Estimated by a model fitted to DFT

Calculations on Br_int^-1 in litharge-type SnO with ML-r2SCAN yield a migration barrier of 0.26 eV.

With estimated r2SCAN, we obtain for Cr on interstitial sites in charge state +3 in Hf0.5Zr0.5O2 in hafnia's polar orthorhombic form, with Hf and Zr in alternate (001) planes a kinetic barrier to long-range diffusion of 2.63 eV.

With estimated r2SCAN, we obtain for interstitial Ta atoms, q = +1 in Al2O3 in C2/m (θ-phase) an energy barrier for diffusion (excluding formation) of 0.95 eV.

Calculations on vacancy-assisted Ba on Zn sites (with V_Zn) with charge -2 in wurtzite ZnO with ML-estimated r2SCAN yield a migration barrier of 1.61 eV.

Calculations on As on Ga moving with a neighbouring V_Ga carrying total charge -1 in zinc-blende GaP with estimated r2SCAN yield a kinetic barrier to long-range diffusion of 2.53 eV.

With ML-estimated r2SCAN, we obtain for Te-site C with an adjacent Te vacancy in charge state -2 in zinc-blende CdTe a migration barrier of 1.89 eV.

Calculations on the -2 state of mobile interstitial C in ZrO2 in P42/nmc (tetragonal) with ML-r2SCAN yield a migration barrier of 1.48 eV.

With estimated r2SCAN, we obtain for Zr_Ga bound to a nearest-neighbour Ga vacancy in charge state +1 in GaSb (zinc-blende) a kinetic barrier to long-range diffusion of 1.93 eV.

Calculations on the Cr interstitial in charge state +2 in MgO (rock-salt) with ML-r2SCAN yield a migration barrier of 0.68 eV.

With ML-predicted HSE06, we obtain for Hf_Be bound to a nearest-neighbour Be vacancy with charge -2 in wurtzite BeO a migration barrier of 2.52 eV.

Calculations on the 0 state of the interstitial Ru atom in bulk 2H-WSe2 with ML-predicted r2SCAN yield a long-range migration barrier of 1.46 eV.

With estimated r2SCAN, we obtain for interstitially diffusing Mn [+2] in YOF (rhombohedral) a migration energy of 1.98 eV.

With ML-r2SCAN, we obtain for the -2 state of Si-site Hf with an adjacent Si vacancy in SiC (3C) a migration enthalpy of 4.11 eV.

With surrogate r2SCAN, we obtain for mobile interstitial W with charge +1 in HfSiO4 in I41/amd (zircon-type) a migration enthalpy of 1.33 eV.

With estimated r2SCAN, we obtain for interstitially diffusing Ti with charge 0 in zinc-blende ZnTe a migration enthalpy of 1.13 eV.

Calculations on Br_Ag with a neighbouring V_Ag in Ag in Fm-3m (fcc) with estimated r2SCAN yield an energy barrier for diffusion (excluding formation) of 0.73 eV.